Estimates, from a fitted model

ML-estimated bulk modulus [GPa]:
K$_6$La$_4$ZnGe$_5$ 28.3
BaSm$_2$Al$_2$O$_7$ (I4/mmm) 159
Zr2SiGe3 123
ZrNbRuC 220
Na$_3$InCl$_6$ 18.9
Zn$_{4.3}$GaSn$_{0.7}$O$_7$ 152
V$_{0.7}$Ti$_{0.3}$O$_2$ 159
Tl$_3$Mn$_2$FeO$_{10}$ 187